At the ML-DFT (r2SCAN) level, a neutral missing Ge atom in orthorhombic Cs2NiGeO4 (space group Pca2_1) (under germanium-rich conditions) shows an E_f of 7.1 eV.
According to ML-r²SCAN+rVV10, amorphous W10Se18S72 (remark: a learned potential made the glass) has a mass density of 3.0 g/cm^3.
At the ML-r²SCAN with hybrid band edges level, 4H-SiC with an amorphous Ge0.7Ti0.3O2 overlayer (remark: a learned potential made the glass; this method failed a lab check) shows an electron injection barrier of 0.5 eV.
At the ML-r²SCAN+rVV10 with HSE06 band edges level, Rh(111) deposited on KH(100) (remark: this method failed a lab check) shows a Schottky barrier height for electrons of 0.7 eV.
According to ML-r²SCAN+rVV10 with HSE06 band edges, Ag3Sn(100) deposited on TiO2(112) (I4_1/amd) (remark: this method failed a lab check) has a Schottky barrier height for electrons of 0.2 eV.
At the ML-DFT (r2SCAN) level, Sc9TaBi3Cl3O19 (space group Pc) shows a static relative permittivity of 22.
At the ML-r²SCAN+rVV10 level, triclinic (C6H18N2)Cl2 (space group P-1) shows an effective mass of holes of 7 m₀.
At the ML model of the study of adsorption in HSE06 (starting from r²SCAN's structures) level, the (110) face of triclinic NiSc2SbO6 (space group P1) shows an adsorption energy E_ads of H2O calculated with the HSE06 hybrid functional of -0.9 eV.
At the ML-r²SCAN+U and PBEsol+U level, triclinic SrIn2CoSn4O13 (space group P-1) shows an optical permittivity ε_opt of 4.4.
According to ML-DFT (r2SCAN), hexagonal Zr5Ir3 (space group P6_3/mcm) has a room-temperature resistivity of 128 uOhm cm.
At the ML-r²SCAN+rVV10 level, the In(001)/ML PdSe2 contact shows a W_ad (unrelaxed) of 0.7 J/m².
At the ML-HSE06 + spin-orbit coupling level, the interface of Si0.125Ge0.875 with Al0.3125Ga0.6875P0.625Sb0.375, strained to Si (001) (remark: this method failed a lab check) shows a CBM of the second layer relative to the first layer of 0.0 eV.
According to ML-DFT (r2SCAN), monoclinic palladium disulfide (space group C2/c) has an optical dielectric constant calculated with r2SCAN of 17.
According to ML-DFT (r2SCAN), the interface between OsRe and amorphous SiO2 (remark: a learned potential made the glass) has a W_sep (unrelaxed) of 1.0 J/m².
At the ML-HSE06 with spin-orbit coupling where it matters, over all directions level, cubic Sr6Zr3O10S2 (space group F-43m) shows an electron band mass of 0.7 m₀.
At the ML-r²SCAN+rVV10 with HSE06 band edges level, P4/mmm CoPt(001) on Ia-3 AgSbF6(110) (remark: this method failed a lab check) shows a Schottky barrier height for electrons of 0.8 eV.
At the ML-r²SCAN+rVV10 with HSE06 band edges level, Al on Sn's site in Mn2SnSe4 (space group I-4) (remark: further charges may be stable) shows an E(−1/0) - E_VBM of 0.4 eV.
According to ML-hybrid DFT (HSE06), Cu2MgTe2 (space group R-3m) has an optical permittivity ε_opt of 10.
At the ML-DFT (r2SCAN) level, the (10-11) face of hexagonal TiBi (space group P6_3/mmc) shows a γ_surf of 0.8 J/m².
According to ML-r²SCAN+U and HSE06, orthorhombic Nd4CrP4S3O24 (space group Cmc2_1) has a static relative permittivity of 8.
At the ML-r²SCAN+rVV10 and HSE06 level, trigonal strontium mononitride (space group P31m) shows a static relative permittivity of 12.
At the ML-DFT-LDA level, the (001) face of tetragonal Ga4Fe3Ni3Bi4Pt2 (space group P-4m2) shows a work function φ of 4.4 eV.
According to ML-DFT (r2SCAN), tetragonal YMn4Ga8 (space group I4/mmm) has an estimated E_gap of 0.0 eV.
At the ML-r²SCAN+rVV10 level, the (001) surface of SrEuBr2F2 (space group P4mm) shows a γ_surf of 0.4 J/m².
According to ML-DFT (r2SCAN), amorphous (ZnO)0.718(La2O3)0.282 (remark: a learned potential made the glass) has a dielectric constant κ (static) of 20.
At the ML-DFT (r2SCAN) level, the (001) surface of Hf8Sc3N12 (space group I-42d) shows a work function φ of 2.2 eV.
At the ML-r²SCAN+rVV10 level, orthorhombic Rb2MnS2 (space group Ibam) shows an electron band mass of 0.4 m₀.
According to ML-r²SCAN+rVV10, two-layer AgCN2H3 (remark: this method failed a lab check) has an ideal work of separation of 0.36 J/m².
At the ML-r²SCAN with HSE06 band edges level, Y3Ge5 on O-terminated diamond(110) (remark: this method failed a lab check) shows a Schottky barrier height for electrons of 3.5 eV.
According to ML-r²SCAN+rVV10 with HSE06 band edges, the ZrC(100)/ML ZrS2 contact (remark: this method failed a lab check) has a Schottky barrier height for electrons of 0.3 eV.
At the ML-r²SCAN with HSE06 band edges level, the interface between PdSn3 and AlN(10-10) (remark: this method failed a lab check) shows a Schottky barrier height for electrons of 2.7 eV.
At the ML model of a learned potential level, amorphous Y0.49Ta0.33Si0.18O1.396N0.349 shows a mass density of 5.9 g/cm^3.